Estimates, from a fitted model

# ML-estimated compression modulus [GPa]; ML-estimated heat conductivity [W m⁻¹ K⁻¹]; ML-estimated formation enthalpy [eV atom⁻¹]
Ca0.29La0.71Pd3, 122 31.9 -0.70
RbCs2Mn2F7, 49.4 1.29 -3.03
SrMnTi2O6, 166 2.47 -3.14
Cd5HgTe4H4Se4, 25.2 0.66 -0.30
CsBiO2, 24.2 1.10 -1.44
VAg2Te4, 18.7 0.70 -0.18
PdC4 (space group Pnnm), 120 48.2 0.31
Mn2TeH2O5, 54 1.50 -1.50